Surrogate-model predictions

formula	case	functional	pair binding energy (positive means attraction) for Fermi level at the conduction band minimum [eV]
m-O$_{2}$Zr	defect pair of an interstitial vanadium atom and La on the Zr site	ML-estimated HSE06	0.13